Zn5Ag4Sb2 (C2/m, No. 12); ML-r2SCAN; lowest plasmon: 11.6 eV
WErC2 (Pnma, No. 62); ML-r2SCAN; lowest plasmon: 19.1 eV